Rough figures, taken from calculations and perturbed at random.

We consider the complex formed by a substitutional sulfur impurity at the oxygen site and a substitutional sulfur impurity at the oxygen site (S_O–S_O) in wurtzite ZnO (P63mc), for which the approximate DFT-HSE06 metastable (+2/+1) defect level below the bottom of the conduction band is 2.40 eV.
The approximate DFT-HSE06 functional places the metastable (0/-1) defect level below the bottom of the conduction band for the complex formed by a substitutional yttrium impurity at the aluminum site and a substitutional fluorine impurity at the oxygen site (Y_Al–F_O) in sapphire (Al2O3) at about 1.51 eV.
Modelling the complex formed by a substitutional lanthanum impurity at the zirconium site and a substitutional carbon impurity at the oxygen site (La_Zr–C_O) in monoclinic ZrO2 (P21/c) (remark: the host may rearrange around C_O–La_Zr(+5); C_O–La_Zr(+5) may not be converged) with approximate DFT-HSE06, one finds that the metastable (+5/+4) defect level below the bottom of the conduction band is about 3.3 eV.
For C on O's site next to a vacancy of O in HfZrO4 (Pc, an ordered alloy), approximate DFT-HSE06 gives the metastable (-3/-4) defect level below the bottom of the conduction band as about -0.1 eV.
Going by approximate DFT-HSE06, the metastable (-1/-2) defect level below the bottom of the conduction band for the complex formed by a substitutional yttrium impurity at the hafnium site and a substitutional phosphorus impurity at the silicon site (Y_Hf–P_Si) in HfSiO4 (I41/amd) should be about 2.24 eV.
Result for the complex formed by a substitutional germanium impurity at the silicon site and a substitutional arsenic impurity at the silicon site (Ge_Si–As_Si) in α-quartz SiO2, approximate DFT-HSE06 level, metastable (0/-1) defect level below the bottom of the conduction band: 3.15 eV.
